Estimates, from a fitted model

Update: YGaSb ML-estimated coefficient of thermal conductivity is 31.1 W/(m K).
Parameter used for Al$_{0.55}$Ga$_{1.45}$O$_{3}$ (R$\bar{3}$c, rhombohedral) — ML-estimated bandgap: 5.91 electron-volts